ML-r2SCAN+rVV10 gives SnSeO [P21/c] an estimated direct band gap of 1.37 eV. ML-r2SCAN+U gives Cu2NiFeO4 [P-1] an estimated direct band gap of 0.90 eV. ML-r²SCAN predicts that B2Ga5AlO12 [P21] has an estimated direct band gap of 4.03 eV. ML-HSE06 predicts that InBiO4 [P21/c] has an estimated direct band gap of 1.13 eV. ML-GW (G₀W₀@r2SCAN) predicts that Na2Zn3Ag4Ge3Se12 [P-1] has an estimated direct band gap of 2.03 eV. ML-r²SCAN gives Pr2TcO5 [P4/n] (remark: 4f levels left out) an estimated direct band gap of 1.11 eV. ML-HSE06 gives Tl3B9O2S13 [P-6] an estimated direct band gap of 3.31 eV. ML-HSE06 predicts that Pd2SiF8 [C2/m] has an estimated direct band gap of 3.65 eV. ML-r²SCAN predicts that CaLaMgNO6 [P1] has an estimated direct band gap of 3.08 eV. ML-HSE06 predicts that GeNCl [Pmmn] has an estimated direct band gap of 3.25 eV. ML-HSE06 predicts that K6H5F [C2/m] has an estimated direct band gap of 4.90 eV. ML-HSE06 predicts that Sn3Sb2Te2S4 [R-3m] has an estimated direct band gap of 0.33 eV. ML-HSE06 gives Ac2CdO4 [C2/m] an estimated direct band gap of 3.67 eV. ML-HSE06 gives RbAlPo2 [I4/mcm] an estimated direct band gap of 2.18 eV. ML-r²SCAN gives Ag3NbS4 [P42nm] an estimated direct band gap of 2.06 eV. ML-HSE06 predicts that SrCd3(V2O7)2 [P-1] has an estimated direct band gap of 4.47 eV. ML-PBEsol predicts that AcMg2VN4 [Pmn21] has an estimated direct band gap of 2.21 eV. ML-HSE06 predicts that AgNaTa2Zr4O14 [P-1] has an estimated direct band gap of 4.08 eV. ML-r2SCAN+rVV10 predicts that SiH4 [P212121] has an estimated direct band gap of 6.49 eV. ML-r2SCAN+U+rVV10 predicts that AlTiO4 [C2/m] has an estimated direct band gap of 2.89 eV. ML-r2SCAN+U gives (NH4)2VOF4 [Pna21] an estimated direct band gap of 2.23 eV. ML-HSE06 gives Ca4Cd2As2Te3 [P-4m2] an estimated direct band gap of 1.53 eV. ML-r2SCAN+U predicts that BeMn3O7 [R-3] has an estimated direct band gap of 2.20 eV. ML-HSE06 predicts that Rb4HfSc2Ag2Cl16 [C2] has an estimated direct band gap of 4.24 eV.